Surrogate-model predictions

{"formula": "alpha-Al2O3", "sg": "R-3c", "case": "C atom occupying an Al site paired with a Ta atom occupying an Al site", "xc": "ML-HSE06", "binding energy associated with C_Al(-3) + Ta_Al(0) → C_Al–Ta_Al(-3) [eV]": 3.27}
{"formula": "sinoite (Si2N2O)", "case": "Mn_Si-P_Si complex", "xc": "ML-estimated HSE06", "binding energy (positive if they attract) (Mn_Si(0) + P_Si(+1) → Mn_Si–P_Si(+1)) [eV]": 0.36}
{"formula": "beta-Ga2O3", "sg": "C2/m", "case": "Sc_Ga substitutional defect next to substitutional N on the O site", "xc": "ML-predicted HSE06", "pair binding energy for a Fermi level at mid-gap [eV]": -0.35}
{"formula": "wurtzite AlN", "case": "Be on Al's site next to Sc on Al's site", "xc": "ML-HSE06", "neutral complex dissociation energy [eV]": 0.12}
{"formula": "zinc-blende ZnTe", "case": "In substituting for Zn immediately neighbouring the Mo_Zn substitutional defect", "xc": "ML-predicted HSE06", "complex binding energy with E_F at the conduction band's bottom [eV]": 0.37}
{"formula": "magnesium oxide (MgO)", "case": "pair made of the vanadium interstitial and a germanium-for-magnesium substitution", "xc": "estimated HSE06 hybrid DFT", "binding energy (positive if they attract) (Ge_Mg(-2) + vanadium_i(0) + e⁻ → Ge_Mg–vanadium_i(-3)) [eV]": 2.17}
{"formula": "rhombohedral LaAlO3", "case": "Mg occupying one Al site next to In at a site normally held by Al", "xc": "ML-HSE06", "binding energy (positive if they attract) (Fermi level at mid-gap) [eV]": 0.02}
{"formula": "zinc-blende InP", "case": "C at an In site paired with a vacant P site", "xc": "surrogate HSE06", "binding energy when E_F lies at the conduction band's bottom [eV]": 1.14}
{"formula": "4H-SiC", "case": "single Au atom replacing C with Ge occupying one C site as its nearest neighbour", "xc": "estimated HSE06", "binding energy of the complex formed via Au_C(+1) + Ge_C(0) → Au_C–Ge_C(+1) [eV]": 0.34}
{"formula": "HfZrO4", "sg": "Pc", "case": "Mg_Zr-Cr_i complex, an ordered alloy", "xc": "estimated HSE06", "association energy for Mg_Zr(-2) + Cr_i(-1) → Mg_Zr–Cr_i(-3) [eV]": 0.01}
{"formula": "monoclinic HfO2", "sg": "P21/c", "case": "substitutional P on the O site immediately neighbouring a single W atom replacing Hf", "xc": "ML-predicted HSE06", "neutral binding energy [eV]": 2.35}
{"formula": "α-GaN", "case": "Ti-on-Ga substitution paired with one Be atom in an interstitial position at nearest-neighbour distance", "xc": "surrogate HSE06", "binding energy (positive if they attract) (Ti_Ga(0) + Be_i(+2) → Ti_Ga–Be_i(+2)) [eV]": 0.36}
{"formula": "α-quartz SiO2", "case": "zinc atom occupying a silicon site beside substitutional tellurium on the oxygen sublattice", "xc": "ML-estimated HSE06", "binding energy when E_F lies at the valence band's top [eV]": 6.16}
{"formula": "monoclinic ZrO2", "sg": "P21/c", "case": "Zn_Zr-Li_i pair", "xc": "ML-predicted HSE06", "pair binding energy at total charge +2 [eV]": 0.49}
{"formula": "c-Si", "case": "interstitial Na atom in the first coordination shell of a single Sb atom replacing Si", "xc": "ML-HSE06", "stabilization energy of the pair in Sb_Si(+1) + Na_i(+1) → Sb_Si–Na_i(+2) [eV]": -0.39}
{"formula": "zinc-blende SiGe", "case": "As_Ge-V_Si complex, an ordered alloy", "xc": "ML-estimated HSE06", "binding energy (positive if they attract) (As_Ge(+1) + v_Si(-3) → As_Ge–v_Si(-2)) [eV]": 1.64}
{"formula": "bixbyite In2O3", "sg": "Ia-3", "case": "Ni occupying one In site immediately neighbouring Si at a site normally held by In", "xc": "ML-HSE06", "binding energy of the neutral pair [eV]": 1.93}
{"formula": "BN", "sg": "F4̄3m", "case": "complex of gallium at the boron position and interstitial vanadium", "xc": "ML-DFT-HSE06", "pairing energy (positive = bound) for E_F at the VBM [eV]": 0.23}
{"formula": "hexagonal La2O3", "case": "nearest-neighbour configuration of substitutional Nb on the La site and an interstitial C atom", "xc": "ML-predicted HSE06", "binding energy for Nb_La(-1) + C_i(-2) → Nb_La–C_i(-3) [eV]": 1.19}
{"formula": "In0.5Ga0.5As, with In and Ga in alternate (001) planes (the real alloy is mostly random)", "case": "one Ti atom in place of a host Ga atom paired with the Ge_Ga substitutional defect at nearest-neighbour distance", "xc": "ML-predicted HSE06", "binding energy with pair and constituents neutral [eV]": -0.28}
{"formula": "diamond", "case": "1NN complex of one H atom in an interstitial position with In at a site normally held by C", "xc": "ML-HSE06", "binding energy associated with In_C(-1) + H_i(-1) → In_C–H_i(-2) [eV]": -1.12}
{"formula": "HfSiO4", "sg": "I41/amd", "case": "Ga_Si-Zn_Si complex", "xc": "surrogate HSE06", "binding energy of the neutral pair [eV]": 0.61}
{"formula": "fluorite CaF2", "case": "Cl_F-Si_Ca complex", "xc": "ML-HSE06", "binding energy (positive if they attract) (between neutral defects) [eV]": 1.1}
{"formula": "bulk 2H-MoS2", "case": "first-neighbour pair formed by substitutional Mn on the Mo site and one W atom in place of a host Mo atom", "xc": "estimated HSE06", "binding energy for Mn_Mo(0) + W_Mo(0) → Mn_Mo–W_Mo(0) [eV]": -0.12}